Machine-learning estimates, not calculations

With ML-estimated r2SCAN, we obtain for Pt on interstitial sites in charge state +1 in ZrO2 (space group P21/c) (monoclinic) a migration barrier of 2.89 eV.
Calculations on interstitial Co next to interstitial K in 2H-WSe2 with ML-predicted HSE06 (remark: shallow levels aren't counted) yield a transition level above valence band (+1/0) of 1.39 eV.
With ML-estimated HSE06, we obtain for S on the O site beside Na at a Mg site in rock-salt MgO (remark: shallow levels aren't counted) an energy of the +5/+3 transition above the valence band top of 0.01 eV.
With ML-predicted HSE06, we obtain for one Ga atom in place of a host C atom and B occupying one C site side by side in 4H-SiC a stabilization energy of the pair in B_C(0) + Ga_C(0) → B_C–Ga_C(0) of 1.28 eV.
Calculations on Mg on Mo's site next to interstitial Cr in bulk 2H-MoS2 with estimated HSE06 yield an equilibrium binding energy at mid-gap of 2.55 eV.
Calculations on Si at a site normally held by N adjacent to the Be interstitial in β-Si3N4 with estimated HSE06 yield a neutral binding energy of 2.19 eV.
Calculations on I on O's site next to interstitial Ni in bixbyite In2O3 with ML-estimated HSE06 yield a binding energy (positive if they attract) (Fermi level at the host's own trapped hole's level) of -1.46 eV.
Calculations on H at an interstitial site and Ca occupying one Zn site on neighbouring sites in wurtzite ZnO (space group P63mc) with ML-HSE06 yield a binding energy (attraction positive) for Ca_Zn(0) + H_i(+1) → Ca_Zn–H_i(+1) of 0.23 eV.